formula & theory & remark & electron barrier [eV] \\
\hline
BaAgSb(10$\bar{1}$2) (P6$_3$/mmc) with a PtSe$_2$(0001) (P$\bar{3}$m1) overlayer & ML-r²SCAN+rVV10 with HSE06 band edges & this method failed a lab check & 0.56 \\
BAs(110) (F$\bar{4}$3m) with a TiC(100) (Fm$\bar{3}$m) overlayer & ML-r²SCAN+rVV10 with HSE06 band edges & this method failed a lab check & 1.19 \\
BaAgSb(0001) (P6$_3$/mmc) with a Ta$_2$Se$_3$(10$\bar{1}$) (P2$_1$/m) overlayer & ML-r²SCAN+rVV10 with HSE06 band edges & this method failed a lab check & 0.84 \\
CdSe(10$\bar{1}$0) (P6$_3$mc) with an AuSn(0001) (P6$_3$/mmc) overlayer & ML-r²SCAN+rVV10 with HSE06 band edges & this method failed a lab check & 0.23 \\
Cmcm Pd3S(001) on F-43m SiGe(110) & ML-r²SCAN+rVV10 with HSE06 band edges & this method failed a lab check & 0.79 \\
CuBSe$_2$(110) (I$\bar{4}$2d) with a Mo$_3$B$_2$(201) (P4/mbm) overlayer & ML-r²SCAN+rVV10 with HSE06 band edges & this method failed a lab check & 1.38 \\
Sr$_3$P$_2$O$_8$(0001) (R$\bar{3}$m) with a CoPt(101) (P4/mmm) overlayer & ML-r²SCAN+rVV10 with HSE06 band edges & this method failed a lab check & 4.56 \\
KF(100) (Fm$\bar{3}$m) with a VRh$_3$(110) (Pm$\bar{3}$m) overlayer, coincidence cell 2 & ML-r²SCAN+rVV10 with HSE06 band edges & this method failed a lab check & 1.77 \\